According to ML-r²SCAN, Sc2Rh4Ge3P (P-4m2) has a λ at the reflectance dip of 535 nm. At the ML-r²SCAN level, Zr6MnSe2 (P-62m) shows a λ at the reflectance dip of 444 nm. According to ML-r²SCAN, Ta4N (P21/c) has a λ at the reflectance dip of 494 nm. At the ML-r²SCAN level, CrTaGaN (P-3m1) shows a λ at the reflectance dip of 532 nm. At the ML-r²SCAN level, Y3Ir2AuAl3 (P-62m) shows a λ at the reflectance dip of 561 nm. At the ML-r²SCAN level, Y2TaAl7ZnPd9 (P-4m2) shows a λ at the reflectance dip of 418 nm. At the ML-r²SCAN level, MgRhIrIn (F-43m) shows a λ at the reflectance dip of 502 nm. According to ML-r²SCAN, Ti2GaRu (P4/mmm) has a λ at the reflectance dip of 447 nm. According to ML-r²SCAN, Al2Cr2Ge2W5 (P3m1) has a λ at the reflectance dip of 476 nm. At the ML-r²SCAN level, Ca2CoSn3 (Fmmm) shows a λ at the reflectance dip of 463 nm. According to ML-r²SCAN, La2RuPd (P4/mmm) has a λ at the reflectance dip of 525 nm. At the ML-r²SCAN level, Ca3Zn25Pd30 (P-6) shows a λ at the reflectance dip of 477 nm. According to ML-r²SCAN, Ba2SrLi9 (P4/mmm) has a λ at the reflectance dip of 469 nm. According to ML-r²SCAN, SrSc4O6 (Cmcm) has a λ at the reflectance dip of 448 nm. According to ML-r2SCAN+rVV10, Ag2SiTe4 (I-42m) has a λ at the reflectance dip of 587 nm. According to ML-r²SCAN, Pt2CuP (Cmcm) has a λ at the reflectance dip of 543 nm. According to ML-r²SCAN, Ti2GaAl (P4/mmm) has a λ at the reflectance dip of 522 nm. According to ML-r²SCAN, Mg3ZrSb2 (P4/mmm) has a λ at the reflectance dip of 562 nm. According to ML-r²SCAN, CdRh2Ga (P4/mmm) has a λ at the reflectance dip of 593 nm. According to ML-r²SCAN, YNi3Cu9 (C2/m) has a λ at the reflectance dip of 547 nm. According to ML-r2SCAN+rVV10, La4BiSb2P (P2/m) has a λ at the reflectance dip of 592 nm. At the ML-r²SCAN level, Mg6CuAu5 (Cmmm) shows a λ at the reflectance dip of 704 nm. At the ML-r²SCAN level, LaV12Ga3Si3PdPt (P4mm) shows a λ at the reflectance dip of 515 nm. At the ML-r²SCAN level, CuGaAg6 (R3m) shows a λ at the reflectance dip of 439 nm.